Estimates, from a fitted model

# ML-estimated lattice constant a [Å]; ML-estimated enthalpy of formation [eV/atom]
SrV4Ge3O12 (Im-3, No. 204) 7.61 -2.40
EuFe2As1.82P0.18 (I4/mmm, No. 139) 3.941 -0.69
Ba2ZrMnO6 (Fm-3m, No. 225) 8.01 -3.11
BaNi1.82Co0.18Sb2 (I4/mmm, No. 139) 4.737 -0.59
Co5SiV14HO28 (P-3m1, No. 164) 7.05 -2.33
Ru3AlC (Pm-3m) 3.634 -0.19
Pb0.8Bi0.2 (P6_3/mmc, No. 194) 5.441 -0.04
TbSn2.4Pt0.6 (Pm-3m, No. 221) 5.763 -0.77
HfBi2 (Fd-3m, No. 227) 6.59 -0.33
Mn2AlSbO6 (R-3, No. 148) 5.968 -2.30
Fe2.667Ni0.333Sn2Se2 (R-3m, No. 166) 5.962 -0.28
InFe2Co3 (P-3m1) 4.247 -0.07
Zr3Pt5B2 (P4/mbm, No. 127) 7.55 -0.92
CaCu3Ru4S11.64O0.36 (Im-3, No. 204) 8.81 -0.65
SnSbTe3 (R-3) 5.964 -0.19
Na2Zr3OF12 (R-3m) 6.55 -3.83